Learned estimates of DFT results for materials that may not exist.

Calculations on monoclinic CeDyS3 [P21/m] with ML-DFT (r2SCAN) yield a modulus of rigidity of 37.7 GPa. Calculations on the (0001) face of hexagonal Mg2SnTeP6 [P-62c] with ML-RPBE yield an O adsorption energy (RPBE) of 0.35 eV. Calculations on monoclinic Ca2PBr2 [C2/m] with ML-hybrid DFT (HSE06) yield an estimated VBM–CBM gap of 2.01 eV. Calculations on the AlSb–Hg0.1875Zn0.5625Mg0.25Se heterointerface, coherently strained to (001)-oriented InP with ML-HSE06 + SOC (remark: this method failed a lab check) yield a CBO (Hg0.1875Zn0.5625Mg0.25Se relative to AlSb) of -0.68 eV. Calculations on TaCd6N2F11 [P21/m] (at 300 K) with ML-DFT (r2SCAN) yield a lattice thermal conductivity without isotope scattering of 1.23 W m-1 K-1. Calculations on amorphous Sb34La14Se52 with ML-r2SCAN+rVV10 (remark: a learned potential made the glass) yield a density of 5.52 g/cm3. Calculations on monoclinic Ni5Si2 [C2/c] with ML-DFT (r2SCAN) yield an estimated VBM–CBM gap of 0.00 eV. With ML-DFT (r2SCAN), we obtain for the (211) face of cubic Mn2Lu2O7 [Fd-3m] an IP of 5.18 eV. With ML-DFT (r2SCAN), we obtain for glassy Se0.55Ge0.3Sn0.15 (remark: a learned potential made the glass) a static relative permittivity of 23.3. Calculations on tetragonal Rb7NiIO7 [P4/m] with ML-DFT (r2SCAN) yield an electron band mass of 4.0 mₑ. With ML-DFT (r2SCAN), we obtain for the (110) face of monoclinic Hf3SeMo8O32 [C2] a surface energy γ of 0.49 J/m2. Calculations on a Ni substitutional on Mo in monoclinic ScMoO4Br [C2/m] with ML-r2SCAN with HSE06 band edges (remark: further charges may be stable) yield a charge-state transition level (0/-) referenced to the VBM of 0.88 eV.